Surrogate-model predictions

- trigonal CaCd2Sb2(0001)/hexagonal Na3Sb(0001): ML-r2SCAN+rVV10 work of separation 0.76 J m⁻²
- cubic RuSi(110)/orthorhombic Ca3AsN(100): ML-r2SCAN+rVV10 work of separation 2.23 J m⁻²
- monoclinic Cu2SiSe3(010)/cubic Na2S(110): ML-r2SCAN+rVV10 work of separation 0.78 J m⁻²
- cubic Co2MnSi(111)/orthorhombic InI(010): ML-r2SCAN+rVV10 (remark: this method failed a lab check: work of separation) work of separation 1.71 J m⁻²
- fcc Pt(110)/cubic Li2S(110): ML-r2SCAN+rVV10 (remark: this method failed a lab check: work of separation) work of separation 2.06 J m⁻²
- β′-TaRu(101)/rhombohedral BaSnF6(01-12): ML-r2SCAN+rVV10 (remark: this method failed a lab check: work of separation) work of separation 2.22 J m⁻²
- C15 YRh2(111)/tetragonal Ba4As2O(101): ML-r2SCAN+rVV10 (remark: this method failed a lab check: work of separation) work of separation 1.72 J m⁻²
- tetragonal V3B2(100)/cubic KBr(100): ML-r2SCAN+rVV10 (remark: this method failed a lab check: work of separation) work of separation 0.79 J m⁻²
- CrB-type TaB(010)/fcc Au(110): ML-r2SCAN+rVV10 work of separation 3.92 J m⁻²
- hexagonal Zr5Al3C(0001)/trigonal Sb2Te(0001): ML-r2SCAN+rVV10 work of separation 1.86 J m⁻²
- hexagonal ZnO(10-10)/trigonal CaSb2O6(10-11): ML-r2SCAN+rVV10 work of separation 1.23 J m⁻²
- orthorhombic NiGe(001)/rock-salt LiF(100): ML-r2SCAN+rVV10 (remark: this method failed a lab check: work of separation) work of separation 0.35 J m⁻²